Surrogate-model predictions

estimated r2SCAN+rVV10 run on In(101)/Ni2Si(100) (Co2Si type) (remark: this method has passed no lab check, and failed one on pairs that react) finished: work of interfacial separation per unit area = 2.13 J/m²
estimated r2SCAN+rVV10 run on bcc Cr(100)/chalcopyrite CuAlTe2(110) junction (remark: this method failed a lab check: work of separation) finished: interface separation energy = 1.63 J/m²
estimated r2SCAN+rVV10 run on rhombohedral B6P(0001)/rhombohedral NiCl2(0001) junction finished: interface separation energy = 0.26 J/m²
estimated r2SCAN+rVV10 run on hexagonal Pd2Ge(10-10)/cubic HfRu(110) junction finished: interface separation energy = 3.88 J/m²
estimated r2SCAN+rVV10 run on tetragonal Rb2CaH4(001)/cubic KBr(100) junction finished: interface separation energy = 0.31 J/m²
estimated r2SCAN+rVV10 run on Zn(0001)/Mo-terminated MoB2(0001) (rhombohedral MoB2 type) (remark: this method has passed no lab check, and failed one on pairs that react) finished: work of interfacial separation per unit area = 3.31 J/m²
estimated r2SCAN+rVV10 run on RuAl(110)/MgWO4(−111) (wolframite type) (remark: this method failed a lab check: a work of adhesion's change between two substrates) finished: work of interfacial separation per unit area = 1.24 J/m²
estimated r2SCAN+rVV10 run on face-centered cubic Th(100)/L12 TmIn3(110) junction finished: interface separation energy = 2.21 J/m²